Estimated by a model fitted to DFT

[ML-estimated r2SCAN+rVV10] Fm-3m CaF2(111) on R-3m TlSbTe2(0001): interfacial work of separation = 0.19 J m-2
[ML-estimated r2SCAN+rVV10] Fd-3m ScNi2(110) on P63/mmc Zn(0001): interfacial work of separation = 3.16 J m-2